formula  functional  remark  work of separation per unit area [J/m²]
I4/mcm Zr2Ni (110) on Fm-3m Ca (100)  ML-r²SCAN+rVV10  this method failed a lab check  1.92
Fm-3m RbCl (100) on R-3m RbYS2 (0001)  ML-r²SCAN+rVV10  this method failed a lab check  0.24
P2_1/m Ir4Si5 (001) on Pm-3m SrTiO3 (100), coincidence cell 2  ML-r²SCAN+rVV10  this method failed a lab check  2.22
Fm-3m NbN (100) on R3m Sb2TeSe2 (0001)  ML-r²SCAN+rVV10  this method failed a lab check  0.75
P63/mmc Re(10-10) on P-4m2 AlInP2(100) [zincblende (110)]  ML-r²SCAN+rVV10  this method failed a lab check  3.00
I4/mmm Sr2ZnN2 (110) on P-3m1 Sm2O2Se (01-11)  ML-r²SCAN+rVV10  this method failed a lab check  0.91
Pmmn Ag3Sn (100) on F-43m SiC (110)  ML-r²SCAN+rVV10  this method failed a lab check  1.89
P4_12_12 Ti5Si4 (001) on P4_2/nmc HfO2 (001)  ML-r²SCAN+rVV10  this method failed a lab check  2.03
P6_3/mmc MoSe2 (0001) on I4/mmm Cs2HgO2 (101)  ML-r²SCAN+rVV10  this method failed a lab check  0.22
Pnma Cr3C2 (001) on Fm-3m NaCl (100)  ML-r²SCAN+rVV10  this method failed a lab check  0.57
Pnma PtSi (101) on P6_3mc GaN (11-20)  ML-r²SCAN+rVV10  this method failed a lab check  2.05
P6_3/mmc BN (0001) on Amm2 BaTiO3 (010)  ML-r²SCAN+rVV10  this method failed a lab check  0.40
Cmc2_1 Rb2Se3 (010) on Ia-3 In2O3 (110)  ML-r²SCAN+rVV10  this method failed a lab check  0.79
R-3c PrAlO3 (01-12) on R-3m Bi4Se3 (0001)  ML-r²SCAN+rVV10  this method failed a lab check  0.79
Pm-3m VIr3 (110) on Fm-3m Mg2Sn (110)  ML-r²SCAN+rVV10  this method failed a lab check  3.40
Fm-3m KI (100) on P4/mmm NbIr (100), coincidence cell 3  ML-r²SCAN+rVV10  this method failed a lab check  0.95
R-3m CuAlO2 (01-12) on C2/m Al2O3 (100)  ML-r²SCAN+rVV10  this method failed a lab check  1.69
P-3m1 AgScSe2 (0001) on Im-3m K (100)  ML-r²SCAN+rVV10  this method failed a lab check  1.25
P2_1/m ZrS3 (001) on Pnma GdGaO3 (001)  ML-r²SCAN+rVV10  this method failed a lab check  0.43
R-3m RbTbSe2(10-14) on P63cm YInO3(10-10)  ML-r²SCAN+rVV10  this method failed a lab check  1.14
I4/mcm Ta2Si (112) on Pm-3m HoTl (111)  ML-r²SCAN+rVV10  this method failed a lab check  2.95
Pnnm PtGe2(110) on P-3m1 PtSe2(0001), fit 2  ML-r²SCAN+rVV10  this method failed a lab check  0.63
Pnma CoB(001) on C2/m AlNbO4(001)  ML-r²SCAN+rVV10  this method failed a lab check  1.22
Cmc2_1 MoP2 (010) on R-3 ZnSnF6 (01-12)  ML-r²SCAN+rVV10  this method failed a lab check  0.40